Estimates, from a fitted model

# ML-estimated Debye temperature [K]; ML-estimated Young's modulus E [GPa]; ML-estimated volume per atom [Å³]; ML-estimated polycrystalline bulk modulus [GPa]; ML-estimated melting point [kelvins]
PdGe₀.₈Si₀.₂ | 300, 140, 15.59, 139, 1100
lanthanum aluminum oxide (La₃Al₅O₁₂) | 580, 203, 12.21, 154, 2100
CeMg2Pt2 | 190, 79, 20.9, 89, 1600
Mg₃Rh₁.₄₉₂₅Bi₀.₄₉₇₅Te₀.₀₀₈Se₀.₀₀₂ (P3̄m1, No. 164) | 280, 92, 18.62, 79, 1200
Nd0.22La10.78Pd4In9 | 210, 70, 27.9, 57, 1300
AgGaPt₂ intermetallic | 270, 175, 15.08, 191, 1400
AlIr₅ intermetallic | 380, 450, 14.05, 319, 2300
tantalum rhodium selenide (Ta₄Rh₂Se) | 250, 192, 16.75, 200, 2000
Fe₀.₈₂Cu₀.₁₈ intermetallic | 400, 170, 12.10, 137, 1500
SrPPt | 260, 105, 21.8, 100, 1700
P21 Hg3GeO5 | 190, 56, 14.51, 76, 1000
GeBi₄O₇ (P3̄m1, No. 164) | 250, 93, 15.29, 78, 1200
CoNi3N | 340, 189, 10.26, 200, 1300
lanthanum ruthenium selenide (LaRu₄Se₁₂) | 290, 125, 20.3, 92, 1400
NbTaTiVPd (Im3̄m, No. 229) | 290, 186, 16.25, 175, 1700
LaCu13 | 320, 124, 13.38, 121, 1300
ErSiPt₃ | 250, 190, 16.76, 173, 1900
tungsten chloride (WCl₂) | 150, 31.1, 24.2, 22.1, 810
HfSnRh₂ intermetallic | 300, 193, 16.37, 189, 2200
Cu₁₆In₆Pb₃Ge₆Si₂ | 230, 91, 16.85, 87, 800
ZrIn₂Ir₂ intermetallic (Cc, No. 9) | 230, 165, 18.53, 170, 1800
Re₇Ho₃ intermetallic | 240, 174, 18.19, 211, 2700
nickel copper ruthenium oxide (NiCu₃Ru₄O₁₂) | 450, 184, 10.02, 214, 1400
SrP2Ir | 280, 107, 20.2, 108, 1700